Bi4Co6Ba15As12 in Pnma, no. 62
functional: ML-r2SCAN and r2SCAN+rVV10
electronic permittivity: 11.8

Sn2AlNaF12 in R-3, no. 148
functional: ML-r2SCAN
electronic permittivity by r2SCAN: 2.02

Co2KRb2F7 in Imm2, no. 44
functional: ML-r2SCAN+rVV10 and HSE06
electronic permittivity: 2.21

PrP5 in P2_1/m, no. 11
functional: ML-r2SCAN
electronic permittivity: 11.1

CdSrS2 in P4_2nm, no. 102
functional: ML-r2SCAN
electronic permittivity by r2SCAN: 5.21

Rh2Sc4S6O21 in R-3c, no. 167
functional: ML-HSE06
electronic permittivity: 3.36

Cd2Rb2Po2S in C2/m, no. 12
functional: ML-r2SCAN
electronic permittivity by r2SCAN: 6.02

Al2ZnTeSe3 in P1, no. 1
functional: ML-r2SCAN and r2SCAN+rVV10
electronic permittivity: 6.16

C10H12O14Sb2 in P-1, no. 2
functional: ML-HSE06
electronic permittivity: 2.87

Hf2ZrN2I6 in P4/mbm, no. 127
functional: ML-r2SCAN
electronic permittivity: 5.78

KLiMgGePbO6 in C2/c
functional: ML-r2SCAN
electronic permittivity: 3.39

Os2Si2TeSe in P2_1, no. 4
functional: ML-r2SCAN and HSE06
electronic permittivity: 14.8

VAg3Se2S2 in Cmm2, no. 35
functional: ML-r2SCAN
electronic permittivity: 5.67

Al2MgTe2S2 in Cccm, no. 66
functional: ML-HSE06
electronic permittivity: 5.29

Er2Cs3Br9 in R-3c, no. 167
functional: ML-HSE06
electronic permittivity: 3.06

Bi2ZnCaBa in Cmc2_1, no. 36
functional: ML-r2SCAN and r2SCAN+rVV10
electronic permittivity: 14.0